Estimated by a model fitted to DFT

Task: estimate the surrogate HSE result for the boron–magnesium complex (B_C–Mg_C) in 4H-silicon carbide (remark: shallow levels aren't counted).
Answer: trap level Et − Ev (+1/0) 1.02 eV

Q: What does ML-predicted HSE give for the lutetium–sulfur complex (Lu_Hf–S_O) in ferroelectric orthorhombic hafnium oxide?
A: The binding energy Eb (neutral pair from neutral constituents, > 0 is attractive) is 1.32 eV.